Estimates, from a fitted model

For each compound: ML-estimated lattice constant c [nm]; ML-estimated Debye temperature [K]; ML-estimated melting point [K]
SrFe$_5$ (P6/mmm, hexagonal): 0.470 323 1429
Cs$_3$Co$_2$F$_9$ (P6$_3$/mmc, hexagonal): 0.91 180 825
NaZnLiSe2 (P-3m1, No. 164): 0.81 273 1200
Ca2C2N3 (P63/mmc): 1.32 387 1471
Sm$_{0.1}$Tb$_{0.9}$ (P6$_3$/mmc, hexagonal): 0.98 163 1438
Sc$_2$CuSi (P6$_3$/mmc, hexagonal): 0.72 445 1561
K3PrS9Te2 (P63/mmc, No. 194): 1.17 208 845
LuSn$_2$Ge$_2$ (I4/mmm, tetragonal): 1.16 232 1001
K$_5$TlSe$_4$ (P4$_2$/nmc, tetragonal): 0.91 164 968
HoFe10Nb2 (I4/mmm, No. 139): 0.59 394 1613
Sr$_5$Bi$_3$ (P6$_3$/mcm, hexagonal): 1.02 170 1592
KTbTe$_2$ (R$\bar{3}$m, rhombohedral): 2.52 187 1574
Sn(NiSe)$_2$ (I4/mmm, tetragonal): 1.41 232 1040
Gd0.09Ce0.91Ni3 (P63/mmc): 1.67 278 1423
BaC$_4$S$_4$ (I4/mcm, tetragonal): 1.01 211 848
IrWSe4 (P63/mmc): 1.03 202 1379
Tb$_3$SiMn$_3$P$_2$ (P$\bar{6}$2m, hexagonal): 0.54 353 1806
Li$_{1.9}$Ag$_{0.1}$BaV$_4$O$_{12}$ (P4/nbm, tetragonal): 0.79 361 1076
Er$_2$Ca$_3$Ru (P4/mmm, tetragonal): 1.67 191 1072
DyMn$_2$Si$_2$ (I4/mmm, tetragonal): 1.05 447 1917
SrCsBi (P63/mmc): 0.93 124 1157
K$_2$PSO$_{11}$ (P6$_3$, hexagonal): 0.90 259 488
IrF4 (I4/mmm): 0.77 216 611
CaGdFeO$_4$ (I4/mmm, tetragonal): 1.29 465 1963